Surrogate-model predictions

Crystal; Space group; System; Theory; Result
hexagonal GaN; -; Ba on Ga's site next to a vacancy of Ga; ML-estimated HSE06; energy gain upon Ba_Ga(-1) + v_Ga(-1) → Ba_Ga–v_Ga(-2) 1.32 eV
monoclinic Ga2O3; -; O in place of one Ga atom paired with a Li atom at an interstitial site; ML-HSE06; binding energy (Fermi level at the conduction band's bottom) 2.28 eV
w-AlN; -; Ge on Al's site next to interstitial Li; estimated HSE06; energy gain upon Ge_Al(+1) + Li_i(+1) → Ge_Al–Li_i(+2) -0.55 eV
4H-SiC; -; Lu on Si's site next to Ti on Si's site; surrogate HSE06; binding energy with pair and constituents neutral 0.15 eV
α-Al2O3; -; In_Al substitution beside B replacing an Al atom; surrogate HSE06; stabilization energy of the pair in B_Al(+2) + In_Al(0) → B_Al–In_Al(+2) 0.37 eV
β-Si3N4; P63/m; La occupying one Si site with Fe on the Si sublattice as its nearest neighbour; ML-predicted HSE06; neutral complex dissociation energy 0.84 eV
monoclinic HfO2; -; aluminum replacing a hafnium atom next to a hafnium vacancy; ML-predicted HSE06; binding energy (positive if they attract) (between neutral defects) 1.17 eV
cubic diamond (C); -; Te on C's site next to interstitial C; surrogate HSE06; binding energy of the pair in charge state +1 3.62 eV
wurtzite ZnO; P63mc; Nb occupying one Zn site and the Na_i defect side by side; ML-estimated HSE06; binding energy (Fermi level at the conduction band's bottom) -0.4 eV
silicon; -; complex of one Si atom in an interstitial position and Pd substituting for Si at nearest-neighbour separation; estimated HSE06; binding energy when E_F lies at the conduction band's bottom 2.32 eV
zinc-blende GaAs; F-43m; Ga at a site normally held by As as a nearest neighbour of the Ca-on-Ga substitution; ML-estimated HSE06; equilibrium binding energy at mid-gap 0.13 eV
Hf0.5Zr0.5O2 in hafnia's polar orthorhombic form, with Hf and Zr in alternate (001) planes; -; single F interstitial as a nearest neighbour of the Ta_Hf substitutional defect; surrogate HSE06; binding energy (positive if they attract) (Ta_Hf(-4) + F_i(-1) → Ta_Hf–F_i(-5)) -0.07 eV
orthorhombic Si2N2O; -; H interstitial with an interstitial Na atom as its nearest neighbour; surrogate HSE06; Fermi-level-dependent binding energy at mid-gap 0.52 eV
monoclinic ZrO2; P21/c; substitutional Ag on the Zr sublattice next to a C_i interstitial; ML-HSE06; charge-conserving binding energy for Ag_Zr(-1) + C_i(+4) → Ag_Zr–C_i(+3) 1.9 eV
bixbyite In2O3; -; complex of a Cd-on-In substitution and vanadium in an interstitial position; ML-estimated hybrid DFT (HSE06); complex binding energy (neutral defects, > 0 is attractive) 2.9 eV
BN; F-43m; O on N's site next to Sr on B's site; ML-HSE06; binding energy (positive if they attract) (O_N(0) + Sr_B(-1) → O_N–Sr_B(-1)) 2.48 eV